formula & symmetry & functional & band gap pressure coefficient [meV/GPa] \\
\hline
ScCr2SbO6 & I4/m & ML-r²SCAN & -4 \\
EuTa4O11 & R32 & ML-r²SCAN & -4 \\
CdBeTe2 & Pmc21 & ML-r²SCAN & -31 \\
NbO5As & P4/n & ML-r2SCAN+rVV10 & 12 \\
Sr3Hg2O5 & Immm & ML-r2SCAN+U & 11 \\
LiMnO5P & P-1 & ML-r2SCAN+U & 45 \\
Li3K3S2F2 & Cmcm & ML-r²SCAN & 137 \\
MnSb3RhCl2O6 & P-1 & ML-r2SCAN+U & -14 \\